Machine-learning estimates, not calculations

compound	symmetry	case	theory	remark	result
zincite (zinc monoxide)	-	Te–Nb complex (Te_O–Nb_Zn)	ML-hybrid DFT (HSE06)	-	E_bind (positive means attraction) for neutral defects 0.27 eV
wurtzite gallium mononitride	P63mc	vacancy–In complex (Vac_N–In_Ga)	ML-hybrid DFT (HSE06)	shallow levels aren't counted	(+2/+1) double donor level above the valence band 0.21 eV
zincblende Si0.5Ge0.5	-	vacancy–Cu complex (Vac_Si–Cu_Ge), ordered mixed crystal	ML-predicted hybrid DFT (HSE06)	-	E_bind (positive means attraction) for neutral defects 1.65 eV
HfO2	P21/c	Y migration by the interstitial mechanism, monoclinic, charge +3	surrogate DFT (r2SCAN)	-	migration barrier 2.35 eV
4H-carborundum	P63mc	O–Ca complex (O_C–Ca_Si)	surrogate hybrid DFT (HSE06)	shallow levels aren't counted	(−1/−2) double acceptor level above the valence band 3.13 eV
zinc-blende AlAs	F-43m	N on As's site next to Se on As's site	surrogate hybrid DFT (HSE06)	shallow levels aren't counted	(+1/−1) transition level above the valence band 2.06 eV
diamond-cubic germanium	-	Te–As complex (Te_Ge–As_Ge)	surrogate hybrid DFT (HSE06)	-	E_bind (positive means attraction) for p-type limit, E_F = E_v -0.86 eV
ordered crystalline indium gallium zinc oxide	-	interstitial As diffusion, q=+5	ML-DFT (r2SCAN)	-	migration barrier 1.96 eV
zinc-blende ZnSe	F-43m	Na on Zn's site next to interstitial Cl	ML-estimated hybrid DFT (HSE06)	shallow levels aren't counted	(−1/−2) double acceptor level above the valence band 1.23 eV
cubic carbon (C)	Fd-3m	H–P complex (H_i–P_C)	ML-hybrid DFT (HSE06)	-	E_bind (positive means attraction) for neutral defects 2.38 eV
GaAs	F-43m	Hf migration by the interstitial mechanism, zinc-blende, charge +4	ML-predicted hybrid DFT (HSE06)	-	migration barrier 2.2 eV
monoclinic zirconium(IV) oxide	-	Zr–Mg complex (Zr_i–Mg_Zr)	ML-predicted hybrid DFT (HSE06)	shallow levels aren't counted	(+2/+1) double donor level above the valence band 3.81 eV
zincblende gallium(III) antimonide	-	vacancy-mediated Ca diffusion on the Ga sublattice, q=+2	surrogate DFT (r2SCAN)	-	migration barrier 1.79 eV
orthorhombic disilicon dinitride oxide	-	interstitial Y diffusion, q=+1	surrogate DFT (r2SCAN)	-	migration barrier 0.98 eV
monoclinic gallium sesquioxide	-	Si–P complex (Si_O–P_O)	ML-predicted hybrid DFT (HSE06)	shallow levels aren't counted	(+7/+5) transition level above the valence band 0.87 eV
alpha-aluminum(III) oxide	R-3c	Sc–Ga complex (Sc_Al–Ga_Al)	ML-predicted hybrid DFT (HSE06)	shallow levels aren't counted	(0/−2) transition level above the valence band 7.22 eV
zincblende boron nitride	-	vacancy–Ti complex (Vac_N–Ti_B)	ML-predicted hybrid DFT (HSE06)	-	E_bind (positive means attraction) for Ti_B (q = +1) + Vac_N (q = +1) → (Ti_B–Vac_N) (q = +2) 0.95 eV
rutile germanium(IV) oxide	-	In–C complex (In_Ge–C_Ge)	estimated hybrid DFT (HSE06)	-	E_bind (positive means attraction) for neutral defects 1.02 eV
zircon (ZrSiO4)	-	Cd–C complex (Cd_Si–C_Si)	ML-predicted hybrid DFT (HSE06)	shallow levels aren't counted	(+1/0) donor level above the valence band 0.81 eV
wurtzite AlN	P63mc	Ga on Al's site next to Mn on Al's site	surrogate hybrid DFT (HSE06)	shallow levels aren't counted	(+2/+1) double donor level above the valence band 0.68 eV
romarchite (tin(II) oxide)	-	Zn–C complex (Zn_Sn–C_Sn)	ML-estimated hybrid DFT (HSE06)	-	E_bind (positive means attraction) for C_Sn (q = +1) + Zn_Sn (q = 0) → (C_Sn–Zn_Sn) (q = +1) 0.66 eV
rhombohedral perovskite lanthanum aluminium oxide	-	Y–Sr complex (Y_La–Sr_La)	ML-estimated hybrid DFT (HSE06)	shallow levels aren't counted	(+1/0) donor level above the valence band 0.28 eV
rutile titanium(IV) oxide	-	Fe–Al complex (Fe_Ti–Al_Ti)	ML-estimated hybrid DFT (HSE06)	-	E_bind (positive means attraction) for Al_Ti (q = -1) + Fe_Ti (q = 0) → (Al_Ti–Fe_Ti) (q = -1) 0.08 eV
c-boron monoarsenide	-	H–Zr complex (H_i–Zr_B)	estimated hybrid DFT (HSE06)	shallow levels aren't counted	(+1/0) donor level above the valence band 0.31 eV
zincblende gallium monophosphide	-	interstitial Au diffusion, q=+1	ML-estimated DFT (r2SCAN)	-	migration barrier 0.55 eV
molybdenite (moly disulfide)	P63/mmc	Re–Be complex (Re_Mo–Be_Mo)	ML-hybrid DFT (HSE06)	-	E_bind (positive means attraction) for n-type limit, E_F = E_c 0.61 eV
cuprite (red copper oxide)	-	vacancy–N complex (Vac_O–N_O)	ML-predicted hybrid DFT (HSE06)	shallow levels aren't counted	(+1/0) donor level above the valence band 0.2 eV
HfZrO4	Pc	Cd on Zr's site next to interstitial H, an ordered alloy	surrogate hybrid DFT (HSE06)	-	E_bind (positive means attraction) for Cd_Zr (q = 0) + H_i (q = +1) → (Cd_Zr–H_i) (q = +1) 0.44 eV
diamond cubic elemental silicon	Fd-3m	Na–O complex (Na_i–O_Si)	surrogate hybrid DFT (HSE06)	-	E_bind (positive means attraction) for n-type limit, E_F = E_c 1.44 eV
cubic calcium difluoride (CaF2)	Fm-3m	Ge–B complex (Ge_Ca–B_Ca)	surrogate hybrid DFT (HSE06)	-	E_bind (positive means attraction) for neutral defects 1.72 eV